Note: every value here is a machine-learned estimate of the named method's result; none was calculated or measured. Some random noise has been added.

Checked the estimated r2SCAN segregation energy (dopant energy at the best interface site minus that inside the semiconductor) for an interstitial Al atom at the interface of Ca5Si3 on Ge(111) (remark: an idealized interface) and got -2.18 eV.
The estimated r2SCAN value of the segregation energy for the Zr_i defect in the interfacial region of Mg/Si(111) (remark: an idealized interface) is -1.2 eV.
Method: estimated r2SCAN; property: interface segregation energy; structure: the C_i defect at the interface of SiGe(001) with an overlayer of Pt2Si (ThH2 type) (remark: an idealized interface); value: -0.61 eV.
With the estimated r2SCAN functional, the best-site segregation energy (interface minus semiconductor interior) for substitutional In on the Ge site at the interface of Ge(001) with an overlayer of NiGa (CsCl type) (remark: an idealized interface) works out to -0.5 eV.
The interfacial segregation energy (energy at the preferred interface site, taking the semiconductor interior as zero) for the Al-on-Si substitution at the interface of V3Pt on Si(111) (remark: an idealized interface), according to estimated r2SCAN, is -1.1 eV.
Q: What is the estimated r2SCAN best-site segregation energy (interface minus semiconductor interior) for one Be atom in place of a host Si atom at the buried interface of LaSi2-covered SiGe(110) (remark: an idealized interface)? A: -0.95 eV.
For the best-site segregation energy (interface minus semiconductor interior) of Te substituting for Si at an interface site in the BaSi6/Si(001) stack (remark: an idealized interface), estimated r2SCAN yields about -2.70 eV.
The table lists the estimated r2SCAN interfacial segregation energy (energy at the preferred interface site, taking the semiconductor interior as zero) for an interstitial Cu atom at the boundary between Si(001) and a film of PdAs2 (remark: an idealized interface) as -1.3 eV.
Estimated interfacial segregation energy for a substitutional P atom in the interfacial region of RhGe/SiGe(110) (remark: an idealized interface) (estimated r2SCAN): about -1.1 eV.
Estimated r2SCAN predicts the segregation energy (best interface site versus semiconductor bulk, negative values favour pile-up) for a substitutional Se atom at the interface between Y5Ge3 (Mn5Si3 type) and Si(111) (remark: an idealized interface) to be about -3.7 eV.
Estimated r2SCAN predicts the interface segregation energy for C on a host lattice site at an interface site in the Zr2Si (relaxed from COD 2310931)/Si(111) stack (remark: an idealized interface) to be -0.8 eV.
Evaluating the energy of segregation (dopant at the optimal interface site minus dopant in the semiconductor) for substitutional N on the Si site where AuCu3 meets Si(001) (remark: an idealized interface) with estimated r2SCAN gives -1.8 eV.
What does estimated r2SCAN give for the best-site segregation energy of interstitial Zn at the interface that Si(110) forms with Na (remark: an idealized interface)? -1.89 eV.
For the segregation energy (negative when the best interface site is more stable than a site inside the semiconductor) of interstitial C at the interface between Ni2Ge and Si(110) (remark: an idealized interface), estimated r2SCAN yields -1.8 eV.
For reference, the estimated r2SCAN dopant segregation energy (best interface site relative to the semiconductor interior, negative if the interface is preferred) for Te on the Si sublattice located at the Si(001)/TaS2 (relaxed from COD 9007815) boundary (remark: an idealized interface) is -1.9 eV.
Note that the estimated r2SCAN dopant segregation energy (best interface site relative to the semiconductor interior, negative if the interface is preferred) for a single Nb interstitial at an interface site in the PtSi (MnP type)/SiGe(110) stack (remark: an idealized interface) is -2.28 eV.
We report the estimated r2SCAN interfacial segregation energy for a single In atom replacing Si at the buried interface of V2H (relaxed from COD 2300580)-covered Si(001) (remark: an idealized interface) as about -1.6 eV.
